# Predictions of a model fitted to DFT for known or invented materials

Formula & Symmetry & Theory & Remark & Maximum zone-center phonon frequency (no LO-TO splitting) [cm^-1] \\
\hline
C$_{5}$H$_{13}$NO & Aea2 & ML-r²SCAN+rVV10 & without LO-TO splitting & 3292 \\
Sc2CrBi2SO12 & P1 & ML-r2SCAN & without LO-TO splitting & 1017 \\
PoSe$_{3}$ & P$\bar{3}$m1 & ML-HSEsol & without LO-TO splitting & 217 \\
Cu$_{2}$Ti$_{5}$O$_{5}$·2H$_{2}$O & C2/c & ML-r²SCAN+rVV10 & without LO-TO splitting & 1902 \\
SnSrZr$_{2}$SeS$_{5}$ & P$\bar{1}$ & ML-r²SCANh & without LO-TO splitting & 338 \\
BaDy2NiO5 & Immm & ML-r²SCAN+U & without LO-TO splitting & 748 \\
NiAlIO$_{6}$ & P4$_{2}$nm & ML-r2SCAN & without LO-TO splitting & 817 \\
Ag$_{4}$MoP$_{2}$H$_{2}$O$_{11}$ & P1 & ML-r2SCAN & without LO-TO splitting & 2886 \\
MgSO4 & Pmn21 & ML-r2SCAN & without LO-TO splitting & 1230 \\
Sr$_{2}$SnSb$_{2}$ & Cmc2$_{1}$ & ML-r²SCAN+rVV10 & without LO-TO splitting & 168 \\
Sr$_{2}$Ru$_{3}$Sb$_{2}$ & R3m & ML-r2SCAN & without LO-TO splitting & 229 \\
Pd$_{7}$Cu$_{3}$ & C2/m & ML-r2SCAN & without LO-TO splitting & 237 \\